Estimates, from a fitted model

Columns: ML-estimated band gap [eV]; ML-estimated thermal conductivity [W/(m K)]
Rb5SiHO5, 4.36, 0.69
AgLaSi0.8Ge0.2Se4, 2.24, 0.64
K3InTe3, 2.19, 0.71
Hg0.24Zn0.76Se, 1.49, 1.8
EuIn2Si4Ir4 (space group I-42m), 0.31, 3.9
BaCuSH, 2.39, 1.9
Cr0.95Sc0.05Cl3, 2.23, 2.0
Gd0.98La0.01Ho0.0085Y0.0015AlO3, 7.11, 5.4
KTi0.92Ge0.08AsO5, 3.18, 2.3
Rb2SnBr5.8I0.2 (space group #225), 2.66, 0.56
Sr1.7Eu0.3FeRhO6, 0.65, 2.3
Ho3PtSbSe7, 1.14, 0.80
Cr(TlS2)3, 1.21, 0.69
Na3Zn12Fe2Sb3O23, 2.41, 2.8
Hf0.97P0.03SeTe, 0.45, 2.4
Na2Zn(SnSe3)2, 2.14, 0.9
Cd0.9Mg0.1As2, 1.08, 1.7
SnZr0.5Ti0.5Se3, 0.74, 0.77
Hg0.95Cd0.05Cr2S4, 1.36, 2.5
Pd0.2Ru0.8S1.95, 0.96, 11
NaInP2S7, 2.63, 1.2
Ag2BiBr5, 2.27, 0.25
NaCd3PS6, 2.94, 1.0
NaInS1.22Se0.78, 2.64, 1.5